Surrogate-model predictions

{"formula": "tetragonal ZrO2", "case": "Sn interstitial in the +4 charge state", "xc": "ML-estimated r2SCAN", "migration barrier [eV]": 2.28}
{"formula": "2H-WS2", "sg": "P63/mmc", "case": "Ti substituting for W beside a Ca_W substitution", "xc": "estimated HSE06", "remark": "shallow levels aren't counted", "ε(-1/-2) − E_V [eV]": 0.79}
{"formula": "cuprite (Cu2O)", "case": "Cr at an interstitial site paired with the Y-on-Cu substitution at nearest-neighbour distance", "xc": "surrogate HSE06", "stabilization energy of the pair in Y_Cu(+2) + Cr_i(+1) → Y_Cu–Cr_i(+3) [eV]": -0.95}
{"formula": "rhombohedral LaAlO3", "case": "As_La-Si_La pair", "xc": "surrogate HSE06", "binding energy (positive if they attract) (As_La(-2) + Si_La(+1) → As_La–Si_La(-1)) [eV]": 1.05}